Estimates for ideal, clean interfaces

{"compound": "Na (110)–TiSi₂ (010) (C54 type) interface", "method": "ML-estimated r2SCAN+rVV10", "remark": "this method has passed no lab check, and failed one on pairs that react", "interfacial cleavage energy [J m⁻²]": 1.19}
{"compound": "Fd-3m LuIr2(100) on I-42m Cu2HgGeS4(001)", "method": "ML-estimated r2SCAN+rVV10", "remark": "this method failed a lab check: work of separation", "work of separation (WoS) [J m⁻²]": 2.69}
{"compound": "Fm3̄m LaBi (100) deposited on P4/mcc TaTe₄ (100)", "method": "ML-estimated r2SCAN+rVV10", "work of separation (WoS) [J m⁻²]": 0.68}
{"compound": "Mo (110)–TiSi₂ (001) (C54 type) interface", "method": "ML-estimated r2SCAN+rVV10", "remark": "this method has passed no lab check, and failed one on pairs that react", "interfacial cleavage energy [J m⁻²]": 4.49}
{"compound": "I4/mmm Na₂HgO₂ (001) deposited on Pnma SrZnO₂ (001)", "method": "ML-estimated r2SCAN+rVV10", "work of separation (WoS) [J m⁻²]": 0.64}
{"compound": "P-3m1 Sc2C(10-10) on P42/mnm TiO2(110)", "method": "ML-estimated r2SCAN+rVV10", "remark": "this method failed a lab check: work of separation", "work of separation (WoS) [J m⁻²]": 2.54}
{"compound": "Na (110)–N-ended ε-Fe2N-structured Ta₂N (1̄21̄1) interface", "method": "ML-estimated r2SCAN+rVV10", "remark": "this method has passed no lab check, and failed one on pairs that react", "interfacial cleavage energy [J m⁻²]": 1.09}
{"compound": "Pnma PrScO₃ (101) deposited on P4̄3m Cu₃VSe₄ (100)", "method": "ML-estimated r2SCAN+rVV10", "work of separation (WoS) [J m⁻²]": 1.19}